Values estimated by a neural network for real and hypothetical materials (not first-principles results).

## TlSn3Te4 (space group I4/mmm)
ML-r2SCAN+rVV10 results
ρ × λ (worst axis): 36.8 ×10⁻¹⁶ Ω m²

## Mn3Pd12Cu (space group Pmmm)
ML-DFT (r2SCAN) results
ρ × λ (worst axis): 12.6 ×10⁻¹⁶ Ω m²

## Sc2TiRh9 (space group P4/mmm)
ML-DFT (r2SCAN) results
ρ × λ (worst axis): 8.9 ×10⁻¹⁶ Ω m²

## La2Pt4AlGa3 (space group P-4m2)
ML-DFT (r2SCAN) results
ρ × λ (worst axis): 35.3 ×10⁻¹⁶ Ω m²

## Mg4Ag2Zn2Nb (space group P-1)
ML-DFT (r2SCAN) results
ρ × λ (worst axis): 25.8 ×10⁻¹⁶ Ω m²

## AlGe3Zn4 (space group Immm)
ML-DFT (r2SCAN) results
ρ × λ (worst axis): 24.9 ×10⁻¹⁶ Ω m²

## Ba2La2Co2As4Rh5 (space group Cm)
ML-DFT (r2SCAN) results
ρ × λ (worst axis): 88 ×10⁻¹⁶ Ω m²

## Ti6GeBi2 (space group P-62m)
ML-DFT (r2SCAN) results
ρ × λ (worst axis): 66 ×10⁻¹⁶ Ω m²

## Nd3Ca6Sb5 (space group Pmmn)
ML-DFT (r2SCAN) results
ρ × λ (worst axis): 158 ×10⁻¹⁶ Ω m²

## Ti4C2SbP (space group P-6m2)
ML-DFT (r2SCAN) results
ρ × λ (worst axis): 28.4 ×10⁻¹⁶ Ω m²

## CaRh2Zn9 (space group I41/amd)
ML-DFT (r2SCAN) results
ρ × λ (worst axis): 19.8 ×10⁻¹⁶ Ω m²

## Sc2Rh3Pd3 (space group Pmmm)
ML-DFT (r2SCAN) results
ρ × λ (worst axis): 10.3 ×10⁻¹⁶ Ω m²

## LaNiAgFe2 (space group P21/m)
ML-DFT (r2SCAN) results
ρ × λ (worst axis): 29.5 ×10⁻¹⁶ Ω m²

## HfScAl4Cu2Au8 (space group Pm)
ML-DFT (r2SCAN) results
ρ × λ (worst axis): 26.1 ×10⁻¹⁶ Ω m²

## Zr3Ru2PtZn3 (space group P-62m)
ML-DFT (r2SCAN) results
ρ × λ (worst axis): 19.4 ×10⁻¹⁶ Ω m²

## Nb9AlCo3S7 (space group I422)
ML-DFT (r2SCAN) results
ρ × λ (worst axis): 84 ×10⁻¹⁶ Ω m²

## Mg4Pd2CuLa (space group Cmm2)
ML-DFT (r2SCAN) results
ρ × λ (worst axis): 27.7 ×10⁻¹⁶ Ω m²

## TiV2Ni (space group P4mm)
ML-DFT (r2SCAN) results
ρ × λ (worst axis): 16.1 ×10⁻¹⁶ Ω m²

## HoCo2Sb2 (space group I4/mmm)
ML-DFT (r2SCAN) results
ρ × λ (worst axis): 22.3 ×10⁻¹⁶ Ω m²

## CaCoH3 (space group Pmma)
ML-DFT (r2SCAN) results
ρ × λ (worst axis): 211 ×10⁻¹⁶ Ω m²

## La3RhBi3 (space group C2/m)
ML-r2SCAN+rVV10 results
ρ × λ (worst axis): 70 ×10⁻¹⁶ Ω m²

## Ca8MgNiPtCd (space group Imm2)
ML-DFT (r2SCAN) results
ρ × λ (worst axis): 30.0 ×10⁻¹⁶ Ω m²

## CaPd8Pt4 (space group I4/mmm)
ML-DFT (r2SCAN) results
ρ × λ (worst axis): 12.0 ×10⁻¹⁶ Ω m²

## Sr5Ca3 (space group P4/mmm)
ML-DFT (r2SCAN) results
ρ × λ (worst axis): 23.9 ×10⁻¹⁶ Ω m²